1. AlN(11−20)/Ta(110) interface: ML-r2SCAN+rVV10 with HSE06 band edges electron barrier height 2.52 eV
2. NaTaO3(120)/Tl(0001) interface: ML-r2SCAN+rVV10 with HSE06 band edges electron barrier height -0.12 eV
3. Y2SiO5(001)/Ni(001) interface: ML-r2SCAN+rVV10 with HSE06 band edges electron barrier height 3.26 eV
4. Ni(001) on Si2N2O(110) (sinoite structure): ML-r2SCAN+rVV10 with HSE06 band edges electron barrier height 4.16 eV
5. NaCl(001)/CoAl(110) interface: ML-r2SCAN+rVV10 with HSE06 band edges electron barrier height 3.12 eV
6. MgAl2O4(001)/CuZn(110) interface: ML-r2SCAN+rVV10 with HSE06 band edges electron barrier height 3.49 eV
7. Ir(111) on Ga2O3(100) (β-gallia structure): ML-r2SCAN+rVV10 with HSE06 band edges electron barrier height 0.96 eV
8. NaCl(110)/CuAu(101) interface: ML-r2SCAN+rVV10 with HSE06 band edges electron barrier height 3.01 eV